Properties predicted by machine learning for possibly hypothetical materials

ML-DFT (r2SCAN) predicts that trigonal VZnPo2PtO10 in P-31c has a bulk modulus of 148 GPa.
ML-r2SCAN+U predicts that triclinic Ba4MnMo3O12 in P-1 has a bulk modulus of 144 GPa.
ML-DFT (r2SCAN) predicts that Mg2P2O7 in P21/c has a bulk modulus of 114 GPa.
ML-r2SCAN+rVV10 predicts that triclinic Ag5Cl7 in P-1 has a bulk modulus of 33.1 GPa.
ML-DFT (r2SCAN) gives tetragonal Y2Ta4V4Cu7Ru2 in I4/mmm a bulk modulus of 152 GPa.
ML-r2SCAN+rVV10 predicts that monoclinic Cs4SnGeSi2 in C2/c has a bulk modulus of 16.0 GPa.
ML-r2SCAN+rVV10 gives tetragonal Cu4Hg in I4/m a bulk modulus of 141 GPa.
ML-DFT (r2SCAN) gives monoclinic Cu3H18BrN6Cl2 in C2/c a bulk modulus of 19.5 GPa.
ML-DFT (r2SCAN) predicts that tetragonal Sr2Ta8Ti5W5 in P4/mmm has a bulk modulus of 98 GPa.
ML-r2SCAN+U+rVV10 predicts that triclinic Mg2Mn3O7 in P-1 has a bulk modulus of 137 GPa.
ML-r2SCAN+rVV10 predicts that Ca6N2Te3 in R-3c has a bulk modulus of 52 GPa.
ML-DFT (r2SCAN) predicts that monoclinic Co2GaBi in P2_1 has a bulk modulus of 88 GPa.
ML-DFT (r2SCAN) gives cubic La3Al3C in Fd-3m a bulk modulus of 65 GPa.
ML-DFT (r2SCAN) predicts that tetragonal Ba2Cu3Se4I2 in I4/mmm has a bulk modulus of 33.1 GPa.
ML-r2SCAN+rVV10 predicts that orthorhombic Ag2CdSnS4 in Pmn2_1 has a bulk modulus of 58 GPa.
ML-DFT (r2SCAN) gives orthorhombic Ca3Al6N8 in Pbam a bulk modulus of 150 GPa.
ML-r2SCAN+rVV10 gives trigonal La3CdGe3SbS6 in P-31m a bulk modulus of 56 GPa.
ML-DFT (r2SCAN) gives VW7 in P4/mmm a bulk modulus of 306 GPa.
ML-r2SCAN+rVV10 predicts that triclinic Si2Se3S in P1 has a bulk modulus of 19.8 GPa.
ML-DFT (r2SCAN) predicts that rhombohedral CaBiO3 in R-3 has a bulk modulus of 112 GPa.
ML-DFT (r2SCAN) gives hexagonal Cu6AuSi in P-6m2 a bulk modulus of 163 GPa.
ML-DFT (r2SCAN) predicts that tetragonal Ti5AlNi2Ag in P-4b2 has a bulk modulus of 137 GPa.
ML-DFT (r2SCAN) gives monoclinic Sc3Rh2Sr4 in C2/m a bulk modulus of 26.6 GPa.
ML-DFT (r2SCAN) gives cubic V2Be3Si in P4_332 a bulk modulus of 185 GPa.